ScAl14Ge8Se7S3 (space group I-42d, no. 122) by ML-r2SCAN+rVV10 -> mean lattice thermal conductivity with one isotope of each element at 300 K by the Boltzmann equation in r2SCAN 10.0 W/(m K)